Estimates for ideal, clean interfaces

When the Pm-3n W(100)/Ibam Ba2ZnSb2(010) interface is calculated with ML-predicted r²SCAN+rVV10 (remark: this method failed a lab check: work of separation), the work of separation per unit area is 2.02 J/m2.

We ran ML-predicted r²SCAN+rVV10 on Si-terminated W5Si3-structured Mo5Si3(110) with a CuAu(101) overlayer (remark: this method has passed no lab check, and failed one on pairs that react) and found that its interface separation energy is 2.55 J/m2.

We ran ML-predicted r²SCAN+rVV10 on Pnma NiSi(001) on C2/c YNbO4(22-1) (remark: this method failed a lab check: work of separation) and found that its work of separation per unit area is 1.26 J/m2.

When the I4/m Zr5Te4(100)/Fm-3m Al(110) interface is calculated with ML-predicted r²SCAN+rVV10, the work of separation per unit area is 0.7 J/m2.

When B-terminated rhenium diboride-structured ReB2(0001) with a Ta(110) overlayer is calculated with ML-predicted r²SCAN+rVV10 (remark: this method has passed no lab check, and failed one on pairs that react), the interface separation energy is 5.33 J/m2.

When the Cmcm ScSi(111)/I-43m Pd16S7(110) interface is calculated with ML-predicted r²SCAN+rVV10, the work of separation per unit area is 3.28 J/m2.

When the Fm-3m ScSe(100)/P6_3mc GaN(10-10) interface is calculated with ML-predicted r²SCAN+rVV10 (remark: this method failed a lab check: work of separation), the work of separation per unit area is 1.6 J/m2.

We ran ML-predicted r²SCAN+rVV10 on Pnma BaBr2(100) on Fm-3m NaH(100) and found that its work of separation per unit area is 0.2 J/m2.

When the Fm-3m Cu(111)/Cmc2_1 Rb2Se3(110) interface is calculated with ML-predicted r²SCAN+rVV10 (remark: this method failed a lab check: work of separation), the work of separation per unit area is 0.97 J/m2.

We ran ML-predicted r²SCAN+rVV10 on the Fm-3m Pt(111)/P4_2/mnm TaO2(101) interface and found that its work of separation per unit area is 3.7 J/m2.

We ran ML-predicted r²SCAN+rVV10 on Fm-3m Cu(100) on R-3m RbSmSe2(10-11) (remark: this method failed a lab check: work of separation) and found that its work of separation per unit area is 0.77 J/m2.

When I4/mcm Ta5Si3(110) on I4/mcm Co2B(110) is calculated with ML-predicted r²SCAN+rVV10, the work of separation per unit area is 5 J/m2.

We ran ML-predicted r²SCAN+rVV10 on the Pm-3n V3Ge(100)/Pm-3m SmRh(110) interface and found that its work of separation per unit area is 3.17 J/m2.

When Fm-3m CoSi2(111) on Pnma GeSe(100) is calculated with ML-predicted r²SCAN+rVV10 (remark: this method failed a lab check: work of separation), the work of separation per unit area is 0.7 J/m2.

When P6/mmm YSi2(10-10) on Fm-3m ScSb(100) is calculated with ML-predicted r²SCAN+rVV10, the work of separation per unit area is 1.15 J/m2.

When P63/mmc Hf3Al3C5(0001) on P4mm BaTiO3(100) is calculated with ML-predicted r²SCAN+rVV10 (remark: this method failed a lab check: work of separation), the work of separation per unit area is 2.75 J/m2.

We ran ML-predicted r²SCAN+rVV10 on the Pnma CaSnO3(001)/Fm-3m Li2S(110) interface and found that its work of separation per unit area is 1.35 J/m2.

We ran ML-predicted r²SCAN+rVV10 on the I4_1/a CaWO4(001)/C2/m SrBi2O4(100) interface and found that its work of separation per unit area is 0.3 J/m2.

When the Fm-3m Ca(110)/P6_3/mmc La(0001) interface is calculated with ML-predicted r²SCAN+rVV10, the work of separation per unit area is 1.25 J/m2.

When ZrO2(111) (baddeleyite type) with a Ti(0001) overlayer is calculated with ML-predicted r²SCAN+rVV10 (remark: this method failed a lab check: a work of adhesion's change between two substrates), the interface separation energy is 2.8 J/m2.

When the P4_2/nmc HgI2(001)/P-6m2 GaSe(0001) interface is calculated with ML-predicted r²SCAN+rVV10, the work of separation per unit area is 0.19 J/m2.

When the F-43m ZnS(110)/P6_3/mmc Na3Sb(10-10) interface is calculated with ML-predicted r²SCAN+rVV10, the work of separation per unit area is 0.45 J/m2.

When Sn-terminated 211 MAX-structured Ti2SnC(0001) with an AgMg(110) overlayer is calculated with ML-predicted r²SCAN+rVV10 (remark: this method has passed no lab check, and failed one on pairs that react), the interface separation energy is 1.77 J/m2.

When the Pm-3m SrTl(111)/Cmc2_1 Ge2ON2(110) interface is calculated with ML-predicted r²SCAN+rVV10 (remark: this method failed a lab check: work of separation), the work of separation per unit area is 2.69 J/m2.

When the Pm-3m ZrRh3(110)/Pm-3m HoMg(100) interface is calculated with ML-predicted r²SCAN+rVV10, the work of separation per unit area is 4.32 J/m2.

We ran ML-predicted r²SCAN+rVV10 on the P6/mmm YCu5(10-10)/P-3m1 PtSe2(0001) interface and found that its work of separation per unit area is 1.77 J/m2.

When the P6_3/mmc NiAs(10-10)/F-43m ScNiSb(110) interface is calculated with ML-predicted r²SCAN+rVV10 (remark: this method failed a lab check: work of separation), the work of separation per unit area is 1.93 J/m2.

When Ca(111) on MoO2(100) (tugarinovite structure) is calculated with ML-predicted r²SCAN+rVV10 (remark: this method has passed no lab check, and failed one on pairs that react), the interface separation energy is 2.55 J/m2.

When Im-3m W(110) on P21/c ZrO2(110) is calculated with ML-predicted r²SCAN+rVV10 (remark: this method failed a lab check: work of separation), the work of separation per unit area is 1.97 J/m2.

When the P2_1/c Ca3WO6(001)/Fm-3m CrN(100) interface is calculated with ML-predicted r²SCAN+rVV10, the work of separation per unit area is 2.03 J/m2.

When the Fm-3m Al(111)/Fd-3m HfW2(100) interface is calculated with ML-predicted r²SCAN+rVV10, the work of separation per unit area is 4.74 J/m2.

When P-6m2 ZrTe(11-20) on Fm-3m CaS(100) is calculated with ML-predicted r²SCAN+rVV10 (remark: this method failed a lab check: work of separation), the work of separation per unit area is 0.63 J/m2.